Recall that the ML-estimated band-gap energy of Ba8Sn3.76Ge0.24S15 is 2.4 electronvolts.